Q: What does ML-r²SCAN+rVV10 give for F-43m BeSe (110) grown on Fd-3m C (100) (remark: this method failed a lab check)?
A: The interfacial work of separation is 2.01 J m-2.

Task: estimate the ML-r²SCAN+rVV10 result for P6222 NbGe2 (0001) grown on P-3m1 La2O2S (0001) (remark: this method failed a lab check).
Answer: interfacial work of separation 1.25 J m-2

Q: What does ML-r²SCAN+rVV10 give for Fm-3m NiSi2 (110) grown on R-3m MgAl2Se4 (0001) (remark: this method failed a lab check)?
A: The interfacial work of separation is 0.28 J m-2.

Task: estimate the ML-r²SCAN+rVV10 result for Fd-3m MgAl2O4 (110) grown on Pn-3m Ag2O (110) (remark: this method failed a lab check).
Answer: interfacial work of separation 1.44 J m-2